ML-r²SCAN shifted to the HSE06 gap gives LuAlBi₂MoO₉ [P2₁] an efficiency of an ideal solar cell 0.5 μm thick by direct absorption of 1.0 %.
ML-r²SCAN shifted to the HSE06 gap predicts that Rb₃ScO₃ [P2₁3] has an efficiency of an ideal solar cell 0.5 μm thick by direct absorption of 0.0 %.
ML-r²SCAN+rVV10 shifted to the HSE06 gap predicts that Cs₅LiSb₂ [R-3m] has an efficiency of an ideal solar cell 0.5 μm thick by direct absorption of 19.8 %.
ML-r²SCAN+U shifted to the HSE06 gap gives Zn₃Al₄As₂O₁₂ [C2/m] an efficiency of an ideal solar cell 0.5 μm thick by direct absorption of 0.0 %.
ML-r²SCAN+rVV10 shifted to the HSE06 gap gives Tl₄In₈Sn₃Te₁₉ [C2] an efficiency of an ideal solar cell 0.5 μm thick by direct absorption of 25.0 %.
ML-r²SCAN shifted to the HSE06 gap predicts that Na₂PbF₆ (sodium hexafluoroplumbate(IV)) [P-31m] has an efficiency of an ideal solar cell 0.5 μm thick by direct absorption of 0.0 %.
ML-r²SCAN+U shifted to the HSE06 gap predicts that CaCoMn₃O₈ [C2/m] has an efficiency of an ideal solar cell 0.5 μm thick by direct absorption of 3.7 %.
ML-r²SCAN shifted to the HSE06 gap gives Rb2TbGaO4 [Amm2] an efficiency of an ideal solar cell 0.5 μm thick by direct absorption of 0.0 %.
ML-r²SCAN+rVV10 shifted to the HSE06 gap predicts that TlPbBrF₂ [P2₁/m] has an efficiency of an ideal solar cell 0.5 μm thick by direct absorption of 0.0 %.
ML-r²SCAN shifted to the HSE06 gap predicts that YTa₂IF₁₈ [Pnma] has an efficiency of an ideal solar cell 0.5 μm thick by direct absorption of 0.0 %.
ML-r²SCAN+U shifted to the HSE06 gap gives CuZn(PO₄)₂ [P2₁/m] an efficiency of an ideal solar cell 0.5 μm thick by direct absorption of 28.5 %.
ML-r²SCAN shifted to the HSE06 gap predicts that NaCr₃V₂S₈ [Cm] has an efficiency of an ideal solar cell 0.5 μm thick by direct absorption of 27.6 %.
ML-r²SCAN+rVV10 shifted to the HSE06 gap predicts that Cs₃Bi₂ScTe₆ [C2/m] has an efficiency of an ideal solar cell 0.5 μm thick by direct absorption of 17.3 %.
ML-r²SCAN shifted to the HSE06 gap gives AsGaO3 [C2/c] an efficiency of an ideal solar cell 0.5 μm thick by direct absorption of 0.0 %.
ML-r²SCAN+rVV10 shifted to the HSE06 gap predicts that Lu₄H₆N₆O₃ [C2/c] has an efficiency of an ideal solar cell 0.5 μm thick by direct absorption of 0.0 %.
ML-r²SCAN+rVV10 shifted to the HSE06 gap predicts that Cs₄Ba₃HCl₉ [P3] has an efficiency of an ideal solar cell 0.5 μm thick by direct absorption of 0.1 %.
ML-r²SCAN+rVV10 shifted to the HSE06 gap gives KCdCl3 [Pnma] an efficiency of an ideal solar cell 0.5 μm thick by direct absorption of 0.0 %.
ML-r²SCAN shifted to the HSE06 gap + spin-orbit coupling gives GdInCl₆ [C2] an efficiency of an ideal solar cell 0.5 μm thick by direct absorption of 0.0 %.
ML-r²SCAN+rVV10 shifted to the HSE06 gap gives RbNaOsCl6 [P312] an efficiency of an ideal solar cell 0.5 μm thick by direct absorption of 13.7 %.
ML-r²SCAN+rVV10 shifted to the HSE06 gap predicts that TcH2Br6 [C2/c] has an efficiency of an ideal solar cell 0.5 μm thick by direct absorption of 11.9 %.
ML-r²SCAN shifted to the HSE06 gap + spin-orbit coupling gives Ca3Y3Bi3Sb2Pd4 [F-43m] an efficiency of an ideal solar cell 0.5 μm thick by direct absorption of 4.0 %.
ML-r²SCAN+rVV10 shifted to the HSE06 gap predicts that K2CuNaTe2 [C2/m] has an efficiency of an ideal solar cell 0.5 μm thick by direct absorption of 14.2 %.
ML-r²SCAN+rVV10 shifted to the HSE06 gap predicts that ScPSe₃Te [P-1] has an efficiency of an ideal solar cell 0.5 μm thick by direct absorption of 22.1 %.
ML-r²SCAN shifted to the HSE06 gap gives alpha-lanthanum metaborate an efficiency of an ideal solar cell 0.5 μm thick by direct absorption of 0.0 %.
ML-r²SCAN+rVV10 shifted to the HSE06 gap gives CsKS [P4/nmm] an efficiency of an ideal solar cell 0.5 μm thick by direct absorption of 0.8 %.
ML-r²SCAN shifted to the HSE06 gap gives FBiO4 [C2/c] an efficiency of an ideal solar cell 0.5 μm thick by direct absorption of 0.8 %.
ML-r²SCAN+rVV10 shifted to the HSE06 gap predicts that RuYAuS₃ [P-1] has an efficiency of an ideal solar cell 0.5 μm thick by direct absorption of 25.0 %.
ML-r²SCAN+rVV10 shifted to the HSE06 gap predicts that TaH₁₁N₈O₁₈ [I4₁/a] has an efficiency of an ideal solar cell 0.5 μm thick by direct absorption of 0.0 %.
ML-r²SCAN+rVV10 shifted to the HSE06 gap gives Cs₃BeCl₅ [I4/mcm] an efficiency of an ideal solar cell 0.5 μm thick by direct absorption of 0.0 %.
ML-r²SCAN+rVV10 shifted to the HSE06 gap predicts that C12H11ClN2O8 [C2/c] has an efficiency of an ideal solar cell 0.5 μm thick by direct absorption of 0.0 %.
ML-r²SCAN shifted to the HSE06 gap predicts that Na₄CaCl₆ [Cmcm] has an efficiency of an ideal solar cell 0.5 μm thick by direct absorption of 0.0 %.
ML-r²SCAN+U shifted to the HSE06 gap gives RbRuV₂O₈ [P-1] an efficiency of an ideal solar cell 0.5 μm thick by direct absorption of 15.9 %.